These calculated values have been blurred a little, so none is exact

Formula, System, Functional, Binding energy (attraction positive) for Lu_Hf(-1) + Cu_i(+2) → Lu_Hf–Cu_i(+1) [eV]
monoclinic HfO2, nearest-neighbor pair of interstitial Cu and a Lu atom occupying a Hf site, approximate HSE06, 0.54